# Machine-learning estimates for real and hypothetical materials (not calculations)

Task: estimate the ML-r2SCAN result for Sr2ZnGe2OS6 (P-43m).
Answer: theoretical density 3.48 g cm⁻³

Q: What does ML-r2SCAN give for LiNi₁₄CoTh₁₆N₃₂ (Cm)?
A: The μ_0M is 0.012 T.

Q: What does ML-r2SCAN give for Sr₂(O₂)Br₃ (C2/m)?
A: The energy separation between the two highest valence bands is 0.297 eV.

Q: What does ML-r2SCAN give for Rb2Am3BrCl14 (P21/m) (at 300 K)?
A: The median relaxation time τ of the heat carriers is 4.9 ps.

Q: What does ML-r2SCAN give for Ba3Pd2Pt7 (R-3m)?
A: The absorptance averaged over the solar spectrum in the opaque limit is 42.8 %.

Task: estimate the ML-r2SCAN result for LaAlH₆ (R3̄m).
Answer: electron effective mass along the c axis 0.72 m_e

Task: estimate the ML-r2SCAN+rVV10 result for amorphous WO₃–HfO₂–TiO₂–SiO₂ (44 mol% WO₃, 30 mol% HfO₂, 13 mol% TiO₂, 13 mol% SiO₂) (remark: a learned potential made the glass).
Answer: mean coordination of the cations 5.23

Task: estimate the ML-r2SCAN shifted to the HSE06 gap result for Tl3Sc(AsO4)2 (Cm).
Answer: double refraction at long wavelengths 0.052

Task: estimate the ML-r2SCAN result for LiCa2ReN4 (P21/m).
Answer: phonon free energy F_ph(298 K) 45 meV per atom

Task: estimate the ML-r2SCAN result for Mg₁₁Ir₄In₉ (Cmmm).
Answer: E_form (SOC) -0.28 eV/atom

Q: What does ML-r2SCAN give for CaSi₂RhAu (I4/mmm)?
A: The v_F,rms is 5.69 ×10⁵ m/s.

Task: estimate the ML-r2SCAN result for La₂Mg₂PdPt₂Zn (P4̄m2).
Answer: theoretical density 8.64 g cm⁻³

Q: What does ML-r2SCAN+rVV10 give for TmNaTe₂ (P4̄2₁m) (T/K = 300)?
A: The heat-capacity-weighted mean anharmonic linewidth relative to frequency (%) is 2.27.

Q: What does ML-r2SCAN give for HfMgNb₃Cd (P1)?
A: The Debye temp. is 264 K.

Q: What does ML-r2SCAN give for SrY3Mg4 (P4/mmm)?
A: The ε′(633 nm) is -2.5.

Task: estimate the ML-r2SCAN result for Na₂MoN₃ (Fdd2).
Answer: phonon free energy F_ph(1000 K) -238 meV per atom